Machine-learning estimates, not calculations

estimated r2SCAN+rVV10 gives F-43m InSb(100) on Fm-3m NaBr(100) a work per unit area to separate the interface into two free surfaces of 0.21 J m-2.

estimated r2SCAN+rVV10 gives tetragonal Mo5Ge3 (100)/rhombohedral AlF3 (01-12) (remark: this method failed a lab check: work of separation) a work per unit area to separate the interface into two free surfaces of 0.67 J m-2.

estimated r2SCAN+rVV10 gives P63/mmc Os(0001) on R-3c Al6Ge5(11-20) (remark: this method failed a lab check: work of separation) a work per unit area to separate the interface into two free surfaces of 3.85 J m-2.

estimated r2SCAN+rVV10 gives perovskite Ti3AlN (100)/palmierite-type Ba3V2O8 (0001) (remark: this method failed a lab check: work of separation) a work per unit area to separate the interface into two free surfaces of 0.79 J m-2.

estimated r2SCAN+rVV10 predicts that hexagonal NbSi2 (10-10)/B2 PrMg (110) has a work per unit area to separate the interface into two free surfaces of 2.68 J m-2.

estimated r2SCAN+rVV10 predicts that cubic LuRh2 (111)/tetragonal ZrH2 (101) has a work per unit area to separate the interface into two free surfaces of 3.07 J m-2.

estimated r2SCAN+rVV10 predicts that R-3c TeO3(01-12) on Pmc21 AlInN2(010) [wurtzite (10-10)] has a work per unit area to separate the interface into two free surfaces of 2.34 J m-2.

estimated r2SCAN+rVV10 predicts that orthorhombic Y4C5 (010)/hexagonal PtSn (10-11) has a work per unit area to separate the interface into two free surfaces of 2.97 J m-2.

estimated r2SCAN+rVV10 gives CrB-type TaB (010)/cubic Sc4C3 (100) (remark: this method failed a lab check: work of separation) a work per unit area to separate the interface into two free surfaces of 4.35 J m-2.

estimated r2SCAN+rVV10 gives the NiSi (111)–Ca (111) interface (remark: this method has passed no lab check, and failed one on pairs that react) a reversible work per unit area to separate the interface into two free surfaces of 2.52 J m-2.

estimated r2SCAN+rVV10 gives NaCl-type LaBi (100)/AlB2-type YbSi2 (11-21) a work per unit area to separate the interface into two free surfaces of 1.08 J m-2.

estimated r2SCAN+rVV10 gives cubic Si (100)/orthorhombic CaZrO3 (001) a work per unit area to separate the interface into two free surfaces of 1.48 J m-2.

estimated r2SCAN+rVV10 predicts that orthorhombic BaPd (010)/TiO2 (100) [P4_2/mnm] (remark: this method failed a lab check: work of separation) has a work per unit area to separate the interface into two free surfaces of 1.22 J m-2.

estimated r2SCAN+rVV10 gives tetragonal NbP (001)/cubic BaSe (100) (remark: this method failed a lab check: work of separation) a work per unit area to separate the interface into two free surfaces of 1.4 J m-2.

estimated r2SCAN+rVV10 gives Cu3Au-type PaIr3 (100)/tetragonal YSi2 (001) a work per unit area to separate the interface into two free surfaces of 6.53 J m-2.

estimated r2SCAN+rVV10 gives tetragonal CoGa3 (111)/CsCl-type TmTl (111) a work per unit area to separate the interface into two free surfaces of 2.46 J m-2.